Learned estimates of DFT results for known or invented materials (not first-principles results):

We ran ML-r2SCAN meta-GGA on Eu$_2$Sn$_2$O$_7$ pyrochlore (at 300 kelvin) and found that its isotopically pure lattice thermal conductivity is 7.2 W/mK.

We ran ML-r2SCAN+rVV10 on Au1 Se3 Y1 (P2$_1$/m, no. 11) (at 300 kelvin) and found that its isotopically pure lattice thermal conductivity is 3.3 W/mK.

When Ga1 Hf3 O16 Ta1 Zr3 (P2, no. 3) (at 300 kelvin) is calculated with ML-r2SCAN+U, the isotopically pure lattice thermal conductivity is 3.8 W/mK.

When La3PdAlS7 (P63) (at 300 K) is calculated with ML-r2SCAN meta-GGA, the isotopically pure lattice thermal conductivity is 1.50 W/mK.

We ran ML-r2SCAN meta-GGA on Ga1 In1 O6 Te1 (P$\bar{1}$, no. 2) (at 300 kelvin) and found that its isotopically pure lattice thermal conductivity is 11.1 W/mK.

We ran ML-r2SCAN+rVV10 on Bi2 O1 Se2 (C2/m, no. 12) and found that its isotopically pure average lattice thermal conductivity at 300 K (r2SCAN, BTE) is 2.00 W/mK.

When H6 K3 Na3 O2 S4 (C2/c, no. 15) is calculated with ML-r2SCAN+rVV10, the isotopically pure average lattice thermal conductivity at 300 K (r2SCAN, BTE) is 0.91 W/mK.

We ran ML-r2SCAN meta-GGA on Na1 O2 W1 (P$\bar{1}$, no. 2) (temperature: 300) and found that its isotopically pure average lattice thermal conductivity at 300 K (r2SCAN, BTE) is 12.1 W/mK.

We ran ML-r2SCAN+rVV10 on ordered Hg$_{0.5}$Zn$_{0.5}$Se (P$\bar{4}$m2, no. 115) (at 300 kelvin) and found that its isotopically pure lattice thermal conductivity is 1.24 W/mK.

When Al1 Au1 Hg2 S4 (I$\bar{4}$2m, no. 121) (at 300 kelvin) is calculated with ML-r2SCAN meta-GGA, the isotopically pure lattice thermal conductivity is 0.39 W/mK.

When Br4 K1 Mn1 Rb1 (P2$_1$/m, no. 11) (at 300 kelvin) is calculated with ML-r2SCAN+U+rVV10, the isotopically pure lattice thermal conductivity is 0.36 W/mK.

When Cu1 Ga1 S3 Zn1 (C222$_1$, no. 20) (temperature: 300) is calculated with ML-r2SCAN+rVV10, the isotopically pure average lattice thermal conductivity at 300 K (r2SCAN, BTE) is 13.0 W/mK.

When Cs1 Ga2 O16 P5 (Fm$\bar{3}$m, no. 225) (at 300 kelvin) is calculated with ML-r2SCAN meta-GGA, the isotopically pure lattice thermal conductivity is 1.69 W/mK.

We ran ML-r2SCAN meta-GGA on K1 Li1 S3 Zr1 (P1, no. 1) (at 300 kelvin) and found that its isotopically pure lattice thermal conductivity is 1.50 W/mK.

We ran ML-r2SCAN meta-GGA on CsK2Be6(BO3)5 (C2) (at 300 K) and found that its isotopically pure lattice thermal conductivity is 1.49 W/mK.

We ran ML-r2SCAN meta-GGA on CaLa6TeO13 (I222) (at 300 K) and found that its isotopically pure lattice thermal conductivity is 3.8 W/mK.

When Co7O5F9 (Pnma) (at 300 K) is calculated with ML-r2SCAN+U, the isotopically pure lattice thermal conductivity is 6.7 W/mK.

We ran ML-r2SCAN meta-GGA on As4 Be1 Si1 Sn1 Zn1 (I$\bar{4}$, no. 82) (temperature: 300) and found that its isotopically pure average lattice thermal conductivity at 300 K (r2SCAN, BTE) is 24.8 W/mK.

We ran ML-r2SCAN meta-GGA on F6 Pt1 Rb2 (P$\bar{3}$m1, no. 164) (at 300 kelvin) and found that its isotopically pure lattice thermal conductivity is 1.01 W/mK.

We ran ML-r2SCAN meta-GGA on Ge6 K1 Na2 O15 Sc1 (P4/mmm, no. 123) (at 300 kelvin) and found that its isotopically pure lattice thermal conductivity is 1.92 W/mK.

When As1 Fr1 Mn1 (Pc, no. 7) (at 300 kelvin) is calculated with ML-r2SCAN+rVV10, the isotopically pure lattice thermal conductivity is 1.51 W/mK.

We ran ML-r2SCAN+rVV10 on Cl2 I1 Rb1 (R$\bar{3}$m, no. 166) (at 300 kelvin) and found that its isotopically pure lattice thermal conductivity is 0.72 W/mK.

We ran ML-r2SCAN+U on Mg1 Mn3 O8 Ti1 (C2/m, no. 12) (at 300 kelvin) and found that its isotopically pure lattice thermal conductivity is 10.3 W/mK.

When Re2 Se4 V1 (P1, no. 1) (at 300 kelvin) is calculated with ML-r2SCAN meta-GGA, the isotopically pure lattice thermal conductivity is 6.6 W/mK.